# ML estimates for real and hypothetical materials

AlN/In0.125Al0.75Ga0.125N interface, (0001) orientation, at the in-plane lattice constant of GaN; ML-HSE06+SOC (remark: this method failed a lab check); valence-band edge of AlN above that of In0.125Al0.75Ga0.125N -0.14 eV
SiGe (87.5% Ge)/InAsP (43.75% P) interface, (110) orientation, at the in-plane lattice constant of InP; ML-HSE06+SOC (remark: this method failed a lab check); valence-band edge of Si0.125Ge0.875 above that of InAs0.5625P0.4375 0.62 eV